Source of all values: a machine-learned model estimating the named method's output, not calculations or measurements. Some random noise has been added.

According to estimated r²SCAN, the bulk-to-interface segregation energy for the La/SiGe(110) interface with S occupying one Si site (remark: an idealized interface) equals -3.6 eV.
In estimated r²SCAN, the interface segregation energy (referenced to the dopant inside the semiconductor, negative if the best interface site attracts it) associated with the S interstitial where Cr meets Si(111) (remark: an idealized interface) is about -1.66 eV.
As for Hf5Ge3 on Si(111) with Co at an interstitial site at the interface (remark: an idealized interface), the dopant segregation energy (best interface site relative to the semiconductor interior, negative if the interface is preferred) with estimated r²SCAN comes out at -2.77 eV.
The value we adopt for the estimated r²SCAN interfacial segregation energy (energy at the preferred interface site, taking the semiconductor interior as zero) of an interstitial Hf atom at an interface site in the W (bcc)/SiGe(100) stack (remark: an idealized interface) is -3.00 eV.
According to estimated r²SCAN, the bulk-to-interface segregation energy for an extra Mo atom between lattice sites at the interface of C49-TiSi2 on SiGe(100) (remark: an idealized interface) equals -2.60 eV.
We consider In substituting for Si at the interface of Si(110) with an overlayer of WGe2 (remark: an idealized interface), for which the estimated r²SCAN segregation energy (minimum dopant energy over interface sites minus its energy within the semiconductor) is -1.1 eV.
